Neural-network predictions (not calculations)

Calculations on orthorhombic MgTl$_2$CdF$_6$ (Cmc2$_1$, no. 36) with ML-DFT (r2SCAN) yield an energy of formation of -2.66 eV/atom.
With ML-DFT (r2SCAN), we obtain for the Bi impurity in Ag at T = 600 K a free energy of segregation to grain boundaries of -0.33 eV.
With ML-hybrid DFT (HSE06), we obtain for N incorporated on the Se sublattice ($\mathrm{N_{Se}}$) in rhombohedral InSe (indium(II) selenide) (R3m, no. 160) (remark: further charges may be stable) a transition level above valence band (0/-1) of 0.27 eV.
With ML-DFT (r2SCAN), we obtain for hexagonal Cr$_4$Ni$_3$Si$_3$I (P-6m2, no. 187) a bulk modulus of 74 GPa.
Calculations on the (11-26) surface of Zn5Se3S2 (R-3c) with ML-r2SCAN+rVV10 yield an ionization energy of 5.93 eV.
With ML-r2SCAN+rVV10, we obtain for 1L platinum ditelluride supported on zinc(10-10) a unrelaxed work of separation of 0.53 J/m².
With ML-r2SCAN with hybrid band edges, we obtain for 4H-SiC with an a-Zr$_{0.6}$Sn$_{0.4}$O$_2$ overlayer (remark: a learned potential made the glass; this method failed a lab check) an electron barrier of -0.54 eV.
With ML-r2SCAN+U, we obtain for rhombohedral Sr$_3$PuO$_6$ (R-3, no. 148) an estimated band gap of 1.52 eV.
Calculations on the (110) surface of cubic CaPtIn (F-43m, no. 216) with ML-r2SCAN+rVV10 yield a surface energy of 0.95 J/m2.
With ML-DFT (r2SCAN), we obtain for K2Ba2(O2)3 (I213) an energy of formation of -1.63 eV/atom.
Calculations on Sn7RuW8O32 (C2) with ML-DFT (r2SCAN) yield a hole mass of 7.9 m_e.
Calculations on SrAu2F8 (P21/c) with ML-GW (G0W0@r2SCAN) yield an estimated band gap of 6.31 eV.
With ML-r2SCAN+rVV10, we obtain for amorphous Ge75Ni25 oxide (remark: a learned potential made the glass) a density of 4.07 g/cm³.
With ML-r2SCAN+rVV10, we obtain for the (010) surface of ThWSn2 (Pnma) a work function of 3.89 eV.
Calculations on Si on N's site in LiSi2N3 (Cmc21) with ML-hybrid DFT (HSE06) (remark: further charges may be stable) yield a transition level above valence band (0/-1) of 3.34 eV.
With ML-DFT (r2SCAN), we obtain for monoclinic MgZnScAlS$_5$ (P2$_1$/m, no. 11) (remark: without LO-TO splitting) a top optical phonon of 472 cm-1.
With ML-DFT (r2SCAN), we obtain for Ba2Pt4AlSi3 (P-4m2) a plasma frequency of 4.35 eV.
With ML-r2SCAN+rVV10, we obtain for strontium hafnate (001) grown on tungsten trioxide (001) (remark: this method failed a lab check) a work of separation of 1.19 J/m².
Calculations on the (110) surface of Ca5Ga2N4 (Cmce) with an ML model of the study of adsorption in HSE06 (starting from r2SCAN's structures) yield an adsorption energy of CO by HSE06 of -1.43 eV.
With ML-DFT (r2SCAN), we obtain for tetragonal GeSi$_2$O$_2$ (P4$_2$/mcm, no. 132) a mean lattice thermal conductivity with one isotope of each element at 300 K by the Boltzmann equation in r2SCAN of 21.1 W/(m K).
With ML-r2SCAN+rVV10, we obtain for a-In$_{24.7}$Sn$_{10.2}$Ga$_3$O$_{62}$ (remark: a learned potential made the glass) a formation energy of -1.79 eV/atom.
Calculations on FeSnW metallic glass (atomic ratio Fe:Sn:W = 84:10:6) with ML-DFT (r2SCAN) (remark: a learned potential made the glass; the modulus is about 15% above a fully relaxed glass's) yield a Young's modulus of 130 GPa.
Calculations on a-TiAsSe (atomic ratio Ti:As:Se = 55:42:3) with ML-r2SCAN+rVV10 (remark: a learned potential made the glass) yield a formation energy of -0.83 eV/atom.
Calculations on rhombohedral AlSi$_2$P (R-3, no. 148) with ML-DFT (r2SCAN) yield an energy of formation of -0.19 eV/atom.